These calculated values have been blurred a little, so none is exact

## wurtzite GaN (space group P63mc), arsenic replacing a nitrogen atom next to substitutional beryllium on the gallium sublattice
approximate HSE06 results
remark: As_N–Be_Ga can rearrange into a lower defect
0/-1 level, VBM-referenced: 1.05 eV

## hafnon, HfSiO4, F on O's site next to F on O's site
approximate HSE06 results
remark: the host may rearrange around F_O–F_O(-2); some electrons of F_O–F_O(-4) may be the host's own
-2/-4 level relative to the VBM: 6.53 eV